Estimates from a network trained on simulations for known or invented materials (not simulated directly).

Formula, Space group, Functional, Result
SrF3, Cmcm, ML-DFT (r2SCAN), estimated rate of change of the minimum vertical gap with the natural logarithm of volume 0.3 eV
ClF5 (chlorine pentafluoride), "Pnma, #62", ML-r²SCAN shifted to the HSE06 gap, n(0) 1.7